Compound	Symmetry	Theory	Estimated energy band gap [eV]
Pb2SrP2	No. 194	ML-HSE06 hybrid DFT	0.55
Sn2UNa3S6	No. 12	an ML model of an optimally tuned hybrid with spin-orbit coupling	1.72
BaZn7Pd8F48	R-3	ML-GW (G0W0 from HSE06)	5.66
BaTeS4	C2/c	ML-HSE06 hybrid DFT	1.76
Zn2HgMgS4	No. 121	ML-HSE06 hybrid DFT	2.70
Lu2Ti5SiO15	I4mm	ML-HSE06 hybrid DFT	3.94
Bi2Sc4S9	No. 11	ML-HSE06+D3	2.00
SrLa7Mn8Ge8Ir16	P4/nmm	ML-HSE06 hybrid DFT	0.00